Learned estimates of DFT results for possibly hypothetical materials (not first-principles results)

monoclinic Sb₂Te₃ in C2/m, H at an interstitial site
functional: an ML model of the study of a defect (r2SCAN+rVV10, against HSE06's band edges)
remark: further charges may be stable
defect's formation energy in mid-gap, under the growth that favours it: 1.5 eV

triclinic AlP₁₀ in P1̄, S substitutional on P, in the growth limit that most favours this defect
functional: ML-r2SCAN+rVV10 with HSE06 band edges
remark: further charges may be stable
formation energy with Fermi level in mid gap: 0.9 eV

cubic IrSbSe in P2₁3, Br substitutional on Se, in the growth limit that most favours this defect
functional: ML-r2SCAN with HSE06 band edges
remark: further charges may be stable
formation energy with Fermi level in mid gap: 1.3 eV

La3Sc5Bi2O15 in P21/m, V on Sc's site, in the growth that favours it most
functional: ML-r2SCAN with HSE06 band edges
remark: further charges may be stable
formation energy with Fermi level in mid gap: 0.9 eV